Wherever a method is named below, the value is a machine-learned estimate of what it would give, not a calculation or measurement. Some random noise has been added.

The entry for an interstitial Ta atom where a-SiO<sub>1.22</sub>N<sub>0.52</sub> meets silicon (001) (remark: an idealized interface; a learned potential made the glass) records the ML-predicted DFT-r2SCAN energy of segregation (dopant at the optimal interface site minus dopant in the semiconductor) as 0.0 eV.
According to ML-predicted r2SCAN+rVV10, the relaxed separation work (lower of the values for leaving the impurity on the film or on the substrate) for an interface holding B at a dose of 7.8e14 cm^-2 between molybdenum (110) and TaN-terminated ditantalum nitride (10-11) (remark: this method has passed no lab check, and failed one on pairs that react) equals 3.7 J m⁻².
If you need the binding energy of the added interstitial for the dopant-decorated vacancy Sn2V in diamond cubic elemental silicon after capturing a single B interstitial (remark: all defects neutral), ML-predicted DFT-HSE06 gives 5.89 eV.
Entry for an extra Ti atom between lattice sites in the interfacial region of a-HfO<sub>1.22</sub>N<sub>0.52</sub>/SiGe (001) (remark: an idealized interface; a learned potential made the glass): ML-predicted DFT-r2SCAN interfacial dopant segregation energy = about -2.33 eV.
Note that the ML-predicted DFT-HSE06 association energy (neutral defects, > 0 is attractive) for a defect pair of a Co interstitial defect and a missing O atom in hexagonal lanthanum(III) oxide is 1.8 eV.
Estimated interfacial work of separation for rhodium (001) bonded to bixbyite-type indium oxide (110) with N at a coverage of 0.95 ML in between (remark: not checked against measurements) (ML-predicted DFT-r2SCAN): 0.0 J m⁻².
The short answer is that the ML-predicted DFT-HSE06 binding energy (positive if they attract) (between neutral defects) for the Ti-Na pair (Ti_Zr–Na_Zr) in monoclinic ZrO2 is about 0.7 eV.
Within ML-predicted DFT-HSE06, the binding energy (positive if they attract) (between neutral defects) for Sr$_{\mathrm{Si}}$-B$_{\mathrm{i}}$ in Si comes to 3.3 eV.
Evaluating the relaxed separation work (lower of the values for leaving the impurity on the film or on the substrate) for molybdenum (110) in contact with niobium pentoxide (111) across an interface containing an amount of Si equivalent to 0.86 ML (remark: this method failed a lab check: a work of adhesion's change between two substrates) with ML-predicted r2SCAN+rVV10 gives about 1.2 J m⁻².
In the ML-predicted DFT-r2SCAN description of one Fe atom in an interstitial position at the interface of silicon (001) with an overlayer of a-Zr<sub>0.7</sub>La<sub>0.3</sub>O<sub>1.85</sub> (remark: an idealized interface; a learned potential made the glass), the segregation energy per atom (most stable interface position minus a position inside the semiconductor) is 0.1 eV.
Next is a pair made of a B interstitial and a Ta interstitial in Si-I, where ML-predicted DFT-HSE06 puts the binding energy of the complex for neutral pair from neutral constituents (positive = bound) at 2.3 eV.
Our ML-predicted DFT-r2SCAN estimate of the relaxed work of separation (impurity left on the energetically preferred surface) for the molybdenum (110)/Co-terminated cobalt monosilicide (111) junction incorporating C impurities at 7.0e14 cm⁻² (remark: not checked against measurements) is 2.8 J m⁻².
